Estimates, from a fitted model

For each compound: ML-estimated shear modulus G [GPa]; ML-estimated elastic modulus [gigapascals]; ML-estimated bulk modulus [GPa]; ML-estimated highest phonon frequency [THz]; ML-estimated volume per atom [Å³]
Al-Co-Pt-W compound Al<sub>0.8</sub>Co<sub>6.004</sub>Pt<sub>0.316</sub>W<sub>0.88</sub> 112 292 225 9.6 11.63
OP<sub>2</sub>Si<sub>2</sub> 32.5 79 45.9 24 18.23
Al<sub>2</sub>Fe<sub>3</sub>Ge<sub>3</sub> 77 192 130 13 13.76
yttrium calcium chromium oxide Y<sub>0.92</sub>Ca<sub>0.08</sub>CrO<sub>3</sub> (space group Pnma) 108 259 202 21 10.93
KNiI3 7.3 19.1 16.0 6.5 34.1
cesium europium cobalt arsenide CsEuCo<sub>4</sub>As<sub>4</sub> 33.0 81 46.5 9.1 19.66
Zr-Ti compound ZrTi<sub>2</sub> 36.1 95 98 6.7 19.58
GeO 32.5 74 39.6 17 15.04
gadolinium osmium oxide Gd<sub>2</sub>Os<sub>2</sub>O<sub>7</sub> 83 212 192 21 12.34
rubidium thallium bromide RbTl<sub>3</sub>Br<sub>4</sub> 6.6 17.4 15.9 2.9 35.4
Mn0.98Mg0.01Ca0.01C0.9Si0.1O3 48.3 118 113 44 10.42
KTbF4 28.8 72 62 12 15.05
Zr<sub>0.7776</sub>Ge<sub>0.0324</sub>Se<sub>2</sub> (space group P-3m1) 21.2 52 39.6 8.4 24.4
La<sub>2</sub>CoRu<sub>0.85</sub>Ti<sub>0.15</sub>O<sub>6</sub> 49.2 131 152 20 12.28
Ho-Pt-V compound HoPt<sub>4</sub>V 86 229 197 7.0 16.27
B<sub>7</sub>Gd<sub>4</sub>NdO<sub>20</sub>Sr<sub>2</sub> 54 138 136 38 11.76
SmZn2F7 33.3 88 80 17 12.65
NiFe3Er 54 146 115 9.2 14.58
cadmium zirconium nickel antimonide CdZrNi<sub>2</sub>Sb<sub>2</sub> 44.8 118 98 7.0 19.37
Co<sub>2</sub>H<sub>2</sub>O<sub>5</sub>Se 30.2 77 62 59 10.85
Si<sub>0.96</sub>Ge<sub>0.04</sub>C<sub>1.017</sub>B<sub>0.015</sub> 180 415 209 27 10.48
Ba<sub>0.42</sub>Ni<sub>4</sub>Sb<sub>4.1</sub>Sn<sub>7.9</sub> 40.5 105 81 6.1 22.5
Cl<sub>10</sub>N<sub>9</sub> 3.67 9.5 6.4 38 23.1
barium lanthanum iron oxide Ba<sub>0.34</sub>La<sub>0.66</sub>FeO<sub>3</sub> 77 195 149 20 12.60
Tb-Mn-Al compound TbMn<sub>4</sub>Al<sub>8</sub> (space group I4/mmm) 76 182 104 12 15.38
CF<sub>2</sub> 3.40 8.3 5.4 46 13.87
Co<sub>4</sub>P<sub>9</sub>PrSi<sub>3</sub> 97 233 147 15 14.63
Al-Rh-Co-W compound Al<sub>0.8</sub>Rh<sub>0.1264</sub>Co<sub>6.1936</sub>W<sub>0.88</sub> 102 269 211 9.3 11.61
Ge<sub>2</sub>Ru<sub>4</sub>Sb<sub>10</sub>Sr 52 130 103 7.8 22.6
titanium aluminum gallium carbide Ti<sub>2</sub>Al<sub>0.3</sub>Ga<sub>0.7</sub>C 112 264 150 20 13.69
Fe2Zn 59 156 128 8.4 12.68
TaFe1.6V0.4 101 270 235 11 13.50